Machine-learning estimates, not calculations

ML-r2SCAN predicts that the In–vacancy pair moving on the Si sublattice in 3C-SiC (q=0) has a migration barrier of 5.31 eV.